Estimated by a model fitted to DFT

| Formula | Space group | Case | Theory | Result |
|---|---|---|---|---|
| 2H-AlN | - | complex of a Ga_N substitution and a Mn atom occupying an Al site | estimated HSE06 | binding energy (positive if they attract) (Ga_N(0) + Mn_Al(-1) → Ga_N–Mn_Al(-1)) 0.99 eV |
| SiGe, ordered as zinc blende (the real alloy is random) | - | O interstitial directly beside Zr substituting for Si | estimated HSE06 | energy released by the reaction Zr_Si(0) + O_i(0) → Zr_Si–O_i(0) 0.41 eV |
| β-Ga2O3 | - | interstitial vanadium atom neighboring substitutional chlorine on the oxygen site | ML-predicted HSE | binding energy of the complex (neutral pair from neutral constituents, positive if bound) 0.04 eV |
| wurtzite GaN | - | extra, interstitial Ga atom next to an extra, interstitial Mn atom | ML-HSE06 | pair binding energy at total charge 0 1.23 eV |
| 4H-SiC | - | nearest-neighbour configuration of a single Mg atom replacing Si and interstitial Cr | ML-HSE06 | pair binding energy at total charge 0 2.69 eV |
| ZB GaAs | - | extra, interstitial H atom beside La on the Ga site | ML-HSE06 | energy lowering upon pairing, La_Ga(0) + H_i(-1) → La_Ga–H_i(-1) 0.29 eV |
| zinc-blende InP | F-43m | Ba_In substitutional defect directly beside Cr at an interstitial site | ML-estimated HSE06 | equilibrium binding energy at the valence band's top 0.5 eV |
| corundum (Al2O3) | - | Be_Al-Sn_Al pair | estimated HSE06 | binding energy at E_F = mid-gap 0.77 eV |
| HfO2 | Pca21 | Ag replacing a Hf atom paired with substitutional Y on the Hf sublattice | ML-HSE06 | binding energy (Fermi level at the host's own trapped hole's level) 0.59 eV |
| c-Si | - | first-neighbour pair formed by the Ag_Si substitutional defect and Ge substituting for Si | surrogate HSE06 | stabilization energy of the pair in Ag_Si(+1) + Ge_Si(0) → Ag_Si–Ge_Si(+1) 0.14 eV |
| InGaZnO4 | P2/m | Be_In-Si_Ga complex, an ordered alloy | ML-estimated HSE06 | stabilization energy of the pair in Be_In(0) + Si_Ga(+1) → Be_In–Si_Ga(+1) 0.14 eV |